Machine-learning estimates, not calculations

[surrogate r²SCAN+rVV10] Cmce Ga(001) on Im-3m Li(111): W_sep = 2.13 J/m²
[surrogate r²SCAN+rVV10] Pm-3m LaPd3(110) on Fm-3m SrS(100) (remark: this method failed a lab check: work of separation): W_sep = 1.22 J/m²
[surrogate r²SCAN+rVV10] orthorhombic P(010) with a trigonal Ag2BaS2(10-11) overlayer: W_sep = 0.46 J/m²
[surrogate r²SCAN+rVV10] trigonal SrGeTeO6(11-22) with a bcc Cs(111) overlayer (remark: this method failed a lab check: work of separation): W_sep = 1.71 J/m²
[surrogate r²SCAN+rVV10] orthorhombic Zr3AlN(010) with an orthorhombic HfSi(001) overlayer: W_sep = 2.99 J/m²
[surrogate r²SCAN+rVV10] Pm-3m TiTc(110) on Fm-3m Cu(100): W_sep = 4.06 J/m²
[surrogate r²SCAN+rVV10] YOF(0001)–Nb(110) interface (remark: this method failed a lab check: a work of adhesion's change between two substrates): W_sep = 0.65 J/m²
[surrogate r²SCAN+rVV10] bcc W(100) with a cubic V3Sb(100) overlayer: W_sep = 5.46 J/m²